ML-r2SCAN+rVV10 with HSE06 band edges predicts that the I4/mmm Ba<sub>3</sub>In<sub>2</sub>O<sub>6</sub>(001)/Fm-3m Ba<sub>2</sub>MgWO<sub>6</sub>(110) heterojunction, coincidence cell 2 has a conduction offset (film less substrate) of -1.09 eV.

ML-r2SCAN+rVV10 predicts that orthorhombic CsZrH3I3 in Pmmn has a density of 4.22 g/cm³.

ML-r2SCAN+rVV10 shifted to the HSE06 gap gives Cs<sub>3</sub>Ce<sub>3</sub>HfS<sub>8</sub> in R-3m, rhombohedral a refractive index at 589 nm (across c) of 2.16.

ML-r2SCAN+rVV10 shifted to the HSE06 gap predicts that Se<sub>16</sub>H<sub>13</sub>BF<sub>2</sub>O<sub>3</sub> in P-1, triclinic has a birefringence at 589 nm of 0.65.